Surrogate-model predictions

tetragonal ZnGeAs₂(110) covered by trigonal Ni₂In₃(10-10) was studied in estimated r2SCAN+rVV10 (remark: this method failed a lab check: work of separation), where its ideal work of separation equals 1.63 J m-2. monoclinic ScNbO₄(110) covered by orthorhombic Rb₂ZnCl₄(010) was studied in estimated r2SCAN+rVV10, where its ideal work of separation equals 0.5 J m-2. Within estimated r2SCAN+rVV10, Pm-3m CsPbBr3(100) on Fm-3m Mg2Sn(111) is found to have an ideal work of separation of 0.68 J m-2.